an ML model of the study of adsorption in HSE06+D4 (starting from r2SCAN's structures) predicts that the (010) SnFe2Y6 surface (Immm) has a HSE06+D4 adsorption energy of hydrogen of -1.21 eV. ML-DFT (r2SCAN) predicts that ReHfB (P-62m) has a G-modulus of 167 GPa. ML-DFT (r2SCAN) predicts that Hf2Cu deposited on Ge(111) has an interfacial energy γ of -0.28 J m⁻². an ML model of a dielectric-dependent hybrid+SOC predicts that the BaxSr1−xTiO3 (x = 0.5)/Sr0.5Pb0.5Sn0.75Ge0.25O3 interface on SrHf0.5Sn0.5O3(001) (remark: this method failed a lab check) has a VBM of Ba0.5Sr0.5TiO3 relative to Sr0.5Pb0.5Sn0.75Ge0.25O3 of -0.07 eV. ML-r2SCAN with HSE06 band edges gives Ce on Cu's site in LaCuTeS (P21/c) (in the growth that favours it most) (remark: further charges may be stable) an energy of defect formation with the Fermi level at the gap centre of 2.61 eV. ML-r2SCAN+rVV10 predicts that C26H26F2O2Ti (C2) (remark: without LO-TO splitting) has a highest phonon wavenumber at q = 0 (without LO–TO splitting) of 3216 cm-1. ML-DFT (r2SCAN) gives HfNb on an a-Al2O3 substrate (remark: a learned potential made the glass) a work of separation W_sep without relaxation of 3.61 J m⁻². ML-r2SCAN+rVV10 predicts that the (201) Pb2RuLa5 surface (Pbam) has a workfunction of 3.18 eV. ML-r2SCAN+rVV10 predicts that CuRbCsSb3 (C2/c) has an electron effective mass m* of 0.48 m₀. ML-DFT (r2SCAN) predicts that V2Ga5 on ZnS(110) has an interfacial energy γ of 1.08 J m⁻². ML-r2SCAN+rVV10 gives Sc2KO2Sb (P1) an E_f of -2.49 eV per atom. an ML model of a dielectric-dependent hybrid+SOC predicts that the β-ScInO3/β-(InxGa1−x)2O3 (x = 0.125) interface on β-Al1.25Ga0.75O3(−201) (remark: this method failed a lab check) has a VBM of β-ScInO3 relative to β-In0.25Ga1.75O3 of 0.48 eV.